About these data: all values are estimated by a machine-learned model of the named method and are neither calculated nor measured. Some random noise has been added.

For Be on Si's site next to interstitial Cr in zinc-blende SiGe (F-43m, an ordered alloy), the estimated HSE06 hybrid DFT Eb for neutral defects (energy released on pairing) is 1.69 eV.
Note on Na at an interstitial site at the interface of GdSi on Ge(100) (remark: an idealized interface): dopant segregation energy with estimated r2SCAN meta-GGA is -1.92 eV.
Note that the estimated HSE06 hybrid DFT binding energy E_b for neutral defects (energy cost of separating the pair) for Ga on Si's site next to Sr on Si's site in diamond cubic Si (Fd-3m) is 0.7 eV.
At the estimated r2SCAN meta-GGA level, the relaxed work of separation (impurity left on the energetically preferred surface) for the W(110)/WSi2(101) interface with 3.7 atoms/nm² of F (remark: not checked against measurements) is about 2.1 J/m^2.
We report the estimated r2SCAN+rVV10 relaxed interfacial work of separation for the NiAl(110)/YF3(010) stack with 0.19 ML of O between the layers (remark: this method failed a lab check: a work of adhesion's change between two substrates) as 0.70 J/m^2.
Estimated HSE06 hybrid DFT puts the binding energy (positive if they attract) (between neutral defects) for Mo on Zn's site next to interstitial Pd in zinc-blende ZnSe (F-43m) at 1.3 eV.
